Surrogate-model predictions

4H-SiC, Sn atom occupying a Si lattice site neighboring a vanadium atom occupying a Si lattice site | ML-HSE06 (remark: shallow levels aren't counted) | transition level above valence band (+1/0) 1.11 eV
Si-I, Ag substitutional neighboring interstitial Li (Ag_Si–Li_i) | estimated HSE06 (remark: shallow levels aren't counted) | transition level above valence band (0/-1) 0.77 eV
C (Fd-3m), B on C's site next to interstitial Cl | ML-predicted HSE06 (remark: shallow levels aren't counted) | transition level below conduction band (+1/0) 5.27 eV
cassiterite (SnO2), interstitial C neighboring interstitial K (C_i–K_i) | ML-HSE06 | binding energy (positive if they attract) (C_i(+4) + K_i(+1) → C_i–K_i(+5)) -1.1 eV
cubic Sc2O3 (Ia-3), Y atom occupying a Sc lattice site neighboring an O-site vacancy (Y_Sc–V_O) | surrogate HSE06 | binding energy (positive if they attract) (Y_Sc(-2) + v_O(-1) → Y_Sc–v_O(-3)) 0.3 eV
alpha-quartz SiO2, Y atom occupying a Si lattice site neighboring interstitial H (Y_Si–H_i) | ML-HSE06 (remark: shallow levels aren't counted) | transition level below conduction band (0/-2) 1.28 eV
theta-Al2O3, Be atom occupying an Al lattice site neighboring a Zr atom occupying an Al lattice site (Be_Al–Zr_Al) | ML-HSE06 | binding energy (positive if they attract) (between neutral defects) 5.06 eV
HfO2 (Pca21), As atom occupying an O lattice site neighboring interstitial Cu (As_O–Cu_i) | surrogate HSE06 | binding energy (positive if they attract) (As_O(-1) + Cu_i(-3) → As_O–Cu_i(-4)) 0.54 eV